Task: estimate the ML-DFT (r2SCAN) result for the (100) surface of Li2ZrS3 (space group Cmc21).
Answer: ionization potential 6.10 eV

Q: What does ML-r²SCAN+rVV10 give for the (10-10) surface of Be3Zn3Se4S2 (space group No. 162)?
A: The ionization potential is 6.02 eV.

Task: estimate the ML-r²SCAN+U+rVV10 result for the (01-12) surface of Na3AuF6 (space group No. 148).
Answer: ionization potential 6.97 eV

Q: What does ML-DFT (r2SCAN) give for the (116) surface of Ga2AlAs3 (space group No. 119)?
A: The ionization potential is 5.36 eV.

Q: What does ML-DFT (r2SCAN) give for the (100) surface of Zn3MoN4 (space group No. 61)?
A: The ionization potential is 5.60 eV.

Q: What does ML-r²SCAN+rVV10 give for the (0001) surface of YCuTeS (space group No. 156)?
A: The ionization potential is 5.21 eV.

Task: estimate the ML-DFT (r2SCAN) result for the (101) surface of KBa2TiO4F (space group No. 140).
Answer: ionization potential 4.95 eV

Q: What does ML-r²SCAN+rVV10 give for the (100) surface of RbScAl4CSSe5 (space group No. 8)?
A: The ionization potential is 4.59 eV.

Task: estimate the ML-r²SCAN+rVV10 result for the (001) surface of yttrium titanium tantalum oxide (space group No. 10).
Answer: ionization potential 7.24 eV

Task: estimate the ML-DFT (r2SCAN) result for the (110) surface of TiO2 (space group Fm-3m).
Answer: ionization potential 7.00 eV

Q: What does ML-r²SCAN+rVV10 give for the (11-20) surface of LiZnP6 (space group No. 169)?
A: The ionization potential is 4.75 eV.

Q: What does ML-DFT (r2SCAN) give for the (101) surface of K2MgBe2Se4 (space group C2/m)?
A: The ionization potential is 4.80 eV.